Surrogate-model predictions

Within ML-estimated r2SCAN+rVV10, Fm-3m CoSi2(110) on C2/c Ta2O5(100) (remark: this method failed a lab check: work of separation) is found to have a work of separation of 1.01 J/m².
Within ML-estimated r2SCAN+rVV10, PtCoO2(0001) deposited on ZnAs(001) (remark: this method failed a lab check: work of separation) is found to have a work of separation of 3.63 J/m².
Ru7B3(0001) deposited on NiTe2(0001) was studied in ML-estimated r2SCAN+rVV10, where its work of separation equals 2.93 J/m².
P-3m1 Nd2O3(01-11) on Fm-3m HgF2(111) was studied in ML-estimated r2SCAN+rVV10, where its work of separation equals 2.12 J/m².
NbIr(101) deposited on Ti2O3(11-20) was studied in ML-estimated r2SCAN+rVV10, where its work of separation equals 3.57 J/m².
AgGaSe2(101) deposited on YCuO2(11-22) was studied in ML-estimated r2SCAN+rVV10, where its work of separation equals 1.38 J/m².
In(001) deposited on BaSiF6(11-20) was studied in ML-estimated r2SCAN+rVV10 (remark: this method failed a lab check: work of separation), where its work of separation equals 0.25 J/m².
Within ML-estimated r2SCAN+rVV10, Si(110) deposited on GaSb(110) is found to have a work of separation of 1.58 J/m².
the Ba(110)/ZrSiO4(100) (zircon type) interface was studied in ML-estimated r2SCAN+rVV10 (remark: this method failed a lab check: a work of adhesion's change between two substrates), where its work of separation equals 0.99 J/m².
Ta3B2(111) deposited on InP(110) was studied in ML-estimated r2SCAN+rVV10 (remark: this method failed a lab check: work of separation), where its work of separation equals 2.78 J/m².
Within ML-estimated r2SCAN+rVV10, HfSiO4(100) deposited on ZnCl2(110) is found to have a work of separation of 0.66 J/m².
P63/mcm Zr5Al3C(10-10) on P63/mcm Mn5Ge3(10-10) was studied in ML-estimated r2SCAN+rVV10, where its work of separation equals 2.77 J/m².
Within ML-estimated r2SCAN+rVV10, ScSi(010) deposited on CaMg2N2(0001) (remark: this method failed a lab check: work of separation) is found to have a work of separation of 1.15 J/m².
Within ML-estimated r2SCAN+rVV10, the Fe(110)/Si-terminated CoSi(111) (FeSi type) interface (remark: this method has passed no lab check, and failed one on pairs that react) is found to have a work of separation of 3.66 J/m².
Ta2AlC(0001) deposited on LaPt2(111) was studied in ML-estimated r2SCAN+rVV10, where its work of separation equals 3.75 J/m².
YGe(111) deposited on NdS(100) was studied in ML-estimated r2SCAN+rVV10, where its work of separation equals 1.12 J/m².
Cu2ZnSnS4(001) deposited on NdN(100) was studied in ML-estimated r2SCAN+rVV10, where its work of separation equals 1.53 J/m².
NbGa3(001) deposited on YPt2(111) was studied in ML-estimated r2SCAN+rVV10, where its work of separation equals 3.33 J/m².
Within ML-estimated r2SCAN+rVV10, Cd(0001) on NbSi2(0001) (C40 structure) (remark: this method has passed no lab check, and failed one on pairs that react) is found to have a work of separation of 1.88 J/m².
Within ML-estimated r2SCAN+rVV10, TaN(11-20) [P-62m] deposited on Ni2Si(101) is found to have a work of separation of 2.35 J/m².
Within ML-estimated r2SCAN+rVV10, SrMg2Sb2(0001) deposited on SnSe(100) [Pnma] is found to have a work of separation of 0.59 J/m².
ScRh3(110) deposited on Bi2OS2(001) was studied in ML-estimated r2SCAN+rVV10 (remark: this method failed a lab check: work of separation), where its work of separation equals 1.99 J/m².
CoSn(0001) deposited on PtIn2(110) was studied in ML-estimated r2SCAN+rVV10, where its work of separation equals 2.54 J/m².
P4/mmm Ba2Nb5O9(001) on P-3m1 SrZn2P2(0001) was studied in ML-estimated r2SCAN+rVV10 (remark: this method failed a lab check: work of separation), where its work of separation equals 0.94 J/m².
TiN(001) on CaF2(111) (fluorite structure) was studied in ML-estimated r2SCAN+rVV10 (remark: this method failed a lab check: a work of adhesion's change between two substrates), where its work of separation equals 0.62 J/m².
TaGe2(10-11) deposited on KYS2(0001) was studied in ML-estimated r2SCAN+rVV10 (remark: this method failed a lab check: work of separation), where its work of separation equals 0.35 J/m².
Ru2Si(001) deposited on YGe3(001) was studied in ML-estimated r2SCAN+rVV10, where its work of separation equals 3.12 J/m².
Ti2AlN(0001) deposited on LaB6(111) was studied in ML-estimated r2SCAN+rVV10, where its work of separation equals 4.15 J/m².
MnPS3(001) deposited on BAs(111)B was studied in ML-estimated r2SCAN+rVV10, where its work of separation equals 0.36 J/m².
Within ML-estimated r2SCAN+rVV10, LiC(101) deposited on CdF2(110) is found to have a work of separation of 1.23 J/m².
Within ML-estimated r2SCAN+rVV10, Fm-3m Ag(111) on Pnma Ca2Si(011) (remark: this method failed a lab check: work of separation) is found to have a work of separation of 1.37 J/m².
Within ML-estimated r2SCAN+rVV10, Fm-3m Fe3Al(100) on Pm-3m PbTiO3(110) (remark: this method failed a lab check: work of separation) is found to have a work of separation of 2.28 J/m².